Surrogate-model predictions:

With ML-r2SCAN+rVV10, we obtain for the LiCl(100) [Fm-3m]/BaAgSb(0001) [P63/mmc] interface (remark: this method failed a lab check) a work per unit area to separate the interface into two free surfaces of 0.20 J/m2.